compound	symmetry	method	formation enthalpy [eV atom⁻¹]
Y(CO3)2	I-42d, no. 122	ML-DFT (r2SCAN)	-2.02
Cu16Si8TeSe16S7	Pm	ML-r2SCANh	-0.44